Estimates for ideal, clean interfaces

tetragonal CuAl2(110) with a TiSi2(010) [Fddd] overlayer / surrogate r2SCAN+rVV10 / work of interfacial separation 2.68 J m-2
HfO2(110) (polar orthorhombic hafnia structure) covered by V(110) / surrogate r2SCAN+rVV10 (remark: this method failed a lab check: a work of adhesion's change between two substrates) / work of separation (WoS) 2.58 J m-2
hexagonal WB2(0001) with a hexagonal Hf2S(0001) overlayer / surrogate r2SCAN+rVV10 / work of interfacial separation 5.86 J m-2
Fm-3m Ir2P(100) on R-3m TlErS2(0001) / surrogate r2SCAN+rVV10 (remark: this method failed a lab check: work of separation) / work of interfacial separation 1.06 J m-2
orthorhombic SrY2O4(100) with a monoclinic Pt6Si5(001) overlayer / surrogate r2SCAN+rVV10 (remark: this method failed a lab check: work of separation) / work of interfacial separation 1.72 J m-2
trigonal TiSe2(0001) with a trigonal Ti3O(10-10) overlayer / surrogate r2SCAN+rVV10 / work of interfacial separation 2.14 J m-2
cubic CaO(100) with a cubic OsSi(100) overlayer / surrogate r2SCAN+rVV10 / work of interfacial separation 1.76 J m-2
P3221 SiO2(10-10) on R-3m LiCoO2(0001) / surrogate r2SCAN+rVV10 / work of interfacial separation 1.42 J m-2
cubic ZnSe(100) with a rhombohedral NaLuS2(10-14) overlayer / surrogate r2SCAN+rVV10 / work of interfacial separation 0.82 J m-2
I-42d AgAlSe2(110) on I4/mmm Ba2ZnN2(101) / surrogate r2SCAN+rVV10 / work of interfacial separation 0.53 J m-2
cubic ScPt3(100) with a cubic ScRh3(100) overlayer / surrogate r2SCAN+rVV10 / work of interfacial separation 5.23 J m-2
orthorhombic YScO3(110) with a cubic NbIr3(110) overlayer / surrogate r2SCAN+rVV10 (remark: this method failed a lab check: work of separation) / work of interfacial separation 1.92 J m-2
cubic Al(110) with a hexagonal YSi2(11-20) overlayer / surrogate r2SCAN+rVV10 / work of interfacial separation 1.39 J m-2
Fm-3m VN(100) on Pm-3m BaZrO3(110) / surrogate r2SCAN+rVV10 (remark: this method failed a lab check: work of separation) / work of interfacial separation 1.14 J m-2
CaSnO3(001) (orthorhombic perovskite type) covered by Pd(111) / surrogate r2SCAN+rVV10 (remark: this method failed a lab check: a work of adhesion's change between two substrates) / work of separation (WoS) 1.56 J m-2
hexagonal Mg(0001) with a monoclinic Pt3Si(11-1) overlayer / surrogate r2SCAN+rVV10 / work of interfacial separation 3.12 J m-2
P213 CoSi(110) on Pnma CaSnO3(100) / surrogate r2SCAN+rVV10 (remark: this method failed a lab check: work of separation) / work of interfacial separation 1.91 J m-2
hexagonal Zr2InN(0001) with a cubic NdS(100) overlayer / surrogate r2SCAN+rVV10 / work of interfacial separation 1.94 J m-2
Li-ended LiAlO2(101) (γ-LiAlO2 type) covered by Pb(001) / surrogate r2SCAN+rVV10 (remark: this method failed a lab check: a work of adhesion's change between two substrates) / work of separation (WoS) 0.35 J m-2
tetragonal Hf5Te4(110) with a hexagonal V2AlC(0001) overlayer / surrogate r2SCAN+rVV10 / work of interfacial separation 2.66 J m-2
Pm-3m Sc3InN(100) on Fm-3m NaCl(100) / surrogate r2SCAN+rVV10 (remark: this method failed a lab check: work of separation) / work of interfacial separation 0.42 J m-2
orthorhombic BiVO4(010) with a cubic MgAu(110) overlayer / surrogate r2SCAN+rVV10 (remark: this method failed a lab check: work of separation) / work of interfacial separation 1.11 J m-2
cubic YH2(111) with a cubic TmIn3(100) overlayer / surrogate r2SCAN+rVV10 / work of interfacial separation 1.61 J m-2
Imm2 Cu2SnTe3(010) on P-31m Ta2N(10-10) / surrogate r2SCAN+rVV10 / work of interfacial separation 1.98 J m-2
rhombohedral SrNiF6(11-20) with a cubic Al(110) overlayer / surrogate r2SCAN+rVV10 (remark: this method failed a lab check: work of separation) / work of interfacial separation 3.7 J m-2
tetragonal Ir3Si(110) with a hexagonal RhTe(10-10) overlayer / surrogate r2SCAN+rVV10 / work of interfacial separation 2.59 J m-2
tetragonal ZrAl3(001) with a W(111) [Im-3m] overlayer / surrogate r2SCAN+rVV10 / work of interfacial separation 4.09 J m-2
orthorhombic IrSi(101) with a cubic Pt(111) overlayer / surrogate r2SCAN+rVV10 / work of interfacial separation 4.11 J m-2
CaWO4(112) (scheelite type) covered by Y(0001) / surrogate r2SCAN+rVV10 (remark: this method failed a lab check: a work of adhesion's change between two substrates) / work of separation (WoS) 1.77 J m-2
cubic BeTe(111)B with a trigonal MgI2(0001) overlayer / surrogate r2SCAN+rVV10 / work of interfacial separation 0.17 J m-2
cubic ZnTe(110) with a tetragonal Mn2Au(001) overlayer / surrogate r2SCAN+rVV10 (remark: this method failed a lab check: work of separation) / work of interfacial separation 1.39 J m-2
hexagonal PbI2(0001) [4H polytype] with a tetragonal AlGaAs2(100) [zincblende (110)] overlayer / surrogate r2SCAN+rVV10 / work of interfacial separation 0.19 J m-2